Predictions of a model fitted to DFT (not simulated directly):

ML-r2SCAN+U gives SrMn3O6 [R3] a predicted direct gap Eg^dir of 1.06 eV.
ML-DFT (r2SCAN) gives La2AlN3 [C2/c] a predicted direct band gap deformation potential ∂Eg,dir/∂ln V of 0.24 eV.
ML-r2SCAN+rVV10 gives iridium(001) on top of sodium oxide (111) (remark: this method failed a lab check) a work of adhesion (limited to the metal's work of cohesion) of 0.78 J/m².
ML-r2SCAN shifted to the HSE06 gap predicts that CaZnOS [Cmc21] has a photon energy hν at the 10 per micron onset of direct absorption of 4.85 eV.